Estimated by a model fitted to DFT

Q: What does ML-r2SCAN+rVV10 give for pyrite-type PdSb2 (100) covered by hexagonal YB2 (10-11)?
A: The interface separation energy is 1.8 J/m2.

Q: What does ML-r2SCAN+rVV10 give for R3m NiS(11-20) on P4/mmm NbRu(111)?
A: The interface separation energy is 3.4 J/m2.

Q: What does ML-r2SCAN+rVV10 give for orthorhombic RbO (001) covered by hexagonal TaSi2 (0001) (remark: this method failed a lab check: work of separation)?
A: The interface separation energy is 0.4 J/m2.

Q: What does ML-r2SCAN+rVV10 give for cubic MgAl2O4 (100) covered by fcc Pd (111) (remark: this method failed a lab check: work of separation)?
A: The interface separation energy is 1.4 J/m2.

Task: estimate the ML-r2SCAN+rVV10 result for P-6m2 WC(11-20) on Pm-3m Ti3AlC(110).
Answer: interface separation energy 5 J/m2

Task: estimate the ML-r2SCAN+rVV10 result for I-4 Ni3P(110) on Pm-3m Sc3InN(100).
Answer: interface separation energy 3.1 J/m2

Q: What does ML-r2SCAN+rVV10 give for orthorhombic K2Se3 (110) covered by trigonal SiTe2 (10-10) (remark: this method failed a lab check: work of separation)?
A: The interface separation energy is 0.3 J/m2.

Q: What does ML-r2SCAN+rVV10 give for trigonal Li2ZrF6 (10-10) covered by cubic BaSe (100)?
A: The interface separation energy is 0.6 J/m2.

Q: What does ML-r2SCAN+rVV10 give for orthorhombic TiSi (001) covered by hexagonal LaCu2 (0001)?
A: The interface separation energy is 2.9 J/m2.

Task: estimate the ML-r2SCAN+rVV10 result for cubic V3Ge (111) covered by cubic V3Sn (111).
Answer: interface separation energy 5.5 J/m2

Q: What does ML-r2SCAN+rVV10 give for P63/mmc Cd(10-10) on R3m RbIO3(11-20) (remark: this method failed a lab check: work of separation)?
A: The interface separation energy is 0.5 J/m2.

Task: estimate the ML-r2SCAN+rVV10 result for the interface between Au (001) and Fe2P-type Pd2Si (10−11) (remark: this method has passed no lab check, and failed one on pairs that react).
Answer: work of interfacial separation per unit area 2.5 J/m2

Q: What does ML-r2SCAN+rVV10 give for the interface between Nb (110) and antifluorite-type Na2O (110) (remark: this method failed a lab check: a work of adhesion's change between two substrates)?
A: The work of interfacial separation per unit area is 1.7 J/m2.

Task: estimate the ML-r2SCAN+rVV10 result for tetragonal TaAs (001) covered by hexagonal Zr (0001).
Answer: interface separation energy 4.5 J/m2

Q: What does ML-r2SCAN+rVV10 give for tetragonal Dy2O2Te (103) covered by anti-ThCr2Si2-type Gd2BiO2 (001) (remark: this method failed a lab check: work of separation)?
A: The interface separation energy is 1.5 J/m2.

Task: estimate the ML-r2SCAN+rVV10 result for P-3m1 BaMg2As2(10-11) on P63mc InN(10-10).
Answer: interface separation energy 1.2 J/m2

Task: estimate the ML-r2SCAN+rVV10 result for Pmmn Cu3Ge(100) on Cmmm CdUO4(010) (remark: this method failed a lab check: work of separation).
Answer: interface separation energy 0.9 J/m2

Q: What does ML-r2SCAN+rVV10 give for cubic GaN (110) covered by orthorhombic CaBr2 (110)?
A: The interface separation energy is 0.5 J/m2.

Task: estimate the ML-r2SCAN+rVV10 result for Rh(001) on ZrO2(110) (polar orthorhombic hafnia structure) (remark: this method failed a lab check: a work of adhesion's change between two substrates).
Answer: work of interfacial separation per unit area 1.8 J/m2

Task: estimate the ML-r2SCAN+rVV10 result for cubic TiW (111) [bcc (111)] covered by hexagonal MgB2 (0001).
Answer: interface separation energy 6 J/m2

Q: What does ML-r2SCAN+rVV10 give for rhombohedral Bi2GeTe4 (0001) covered by cubic YMg (100) (remark: this method failed a lab check: work of separation)?
A: The interface separation energy is 2.4 J/m2.

Task: estimate the ML-r2SCAN+rVV10 result for Pbcn AlTaO4(010) on I4/mmm Na4OI2(001).
Answer: interface separation energy 0.6 J/m2

Task: estimate the ML-r2SCAN+rVV10 result for SiO2 (100) (I-42d) covered by rhombohedral RbTmO2 (10-14).
Answer: interface separation energy 1.8 J/m2

Q: What does ML-r2SCAN+rVV10 give for P63/mmc Ti2InN(0001) on Pnma PtGe(011)?
A: The interface separation energy is 3.7 J/m2.

Task: estimate the ML-r2SCAN+rVV10 result for bcc W (110) covered by orthorhombic YGe3 (001).
Answer: interface separation energy 3.4 J/m2

Q: What does ML-r2SCAN+rVV10 give for the interface between Cu3Au (111) and B-type pentoxide-type Ta2O5 (100) (remark: this method failed a lab check: a work of adhesion's change between two substrates)?
A: The work of interfacial separation per unit area is 1.1 J/m2.

Q: What does ML-r2SCAN+rVV10 give for rhombohedral KTbS2 (0001) covered by L21 Co2FeAl (111) (remark: this method failed a lab check: work of separation)?
A: The interface separation energy is 0.5 J/m2.

Task: estimate the ML-r2SCAN+rVV10 result for tetragonal AlGaAs2 (100) [zincblende (110)] covered by antiperovskite Ti3InN (110) (remark: this method failed a lab check: work of separation).
Answer: interface separation energy 2.9 J/m2

Q: What does ML-r2SCAN+rVV10 give for cubic SiGe (110) covered by fluorite-type PrH2 (111) (remark: this method failed a lab check: work of separation)?
A: The interface separation energy is 1.8 J/m2.

Task: estimate the ML-r2SCAN+rVV10 result for P-4m2 InGaP2(001) [zincblende (100)] on Immm K2PtS2(001).
Answer: interface separation energy 0.3 J/m2

Q: What does ML-r2SCAN+rVV10 give for tetragonal YSi2 (101) covered by hexagonal AuSn (0001)?
A: The interface separation energy is 2.3 J/m2.

Task: estimate the ML-r2SCAN+rVV10 result for β-Ta2N (11-2-1) covered by trigonal Ti2O (01-11).
Answer: interface separation energy 4.6 J/m2